Surrogate-model predictions

m-zirconium dioxide, Cu–B defect pair ($\mathrm{Cu_{i}}$–$\mathrm{B_{Zr}}$) by estimated HSE06 hybrid DFT (remark: shallow levels aren't counted) => (2+/+) charge transition level below the CBM 4.36 eV
bixbyite scandia, vacancy–Sc defect pair ($\mathrm{V_{O}}$–$\mathrm{Sc_{O}}$) by surrogate HSE06 hybrid DFT (remark: shallow levels aren't counted) => (-/2-) charge transition level below the CBM 0.21 eV
θ-aluminum oxide (C2/m, no. 12), Fe–vacancy defect pair ($\mathrm{Fe_{i}}$–$\mathrm{V_{O}}$) by estimated HSE06 hybrid DFT (remark: shallow levels aren't counted) => (+/0) charge transition level below the CBM 2.08 eV
β-gallium(III) oxide, Nb–N defect pair ($\mathrm{Nb_{Ga}}$–$\mathrm{N_{O}}$) by ML-estimated HSE06 hybrid DFT (remark: shallow levels aren't counted) => (+/0) charge transition level below the CBM 0.61 eV
alpha-quartz SiO2 (P3221), B on Si's site next to interstitial O by ML-estimated HSE06 hybrid DFT (remark: shallow levels aren't counted) => (-/3-) charge transition level below the CBM 2.29 eV
4H-silicon carbide, vanadium interstitial next to substitutional As on the C site by estimated HSE06 hybrid DFT (remark: shallow levels aren't counted) => (4+/3+) charge transition level below the CBM 2.96 eV
molybdenite (molybdenum disulphide) (P6$_{3}$/mmc, no. 194), Ta–Ge defect pair ($\mathrm{Ta_{Mo}}$–$\mathrm{Ge_{Mo}}$) by ML-predicted HSE06 hybrid DFT (remark: shallow levels aren't counted) => (2-/3-) charge transition level below the CBM 0.21 eV
HfO2 (Pca21), La on Hf's site next to interstitial Co by ML-estimated HSE06 hybrid DFT (remark: shallow levels aren't counted) => (0/-) charge transition level below the CBM 1.59 eV
cubic boron arsenide (F$\bar{4}$3m, no. 216), Na–Ga defect pair ($\mathrm{Na_{B}}$–$\mathrm{Ga_{As}}$) by ML-predicted HSE06 hybrid DFT (remark: shallow levels aren't counted) => (+/0) charge transition level below the CBM 1.67 eV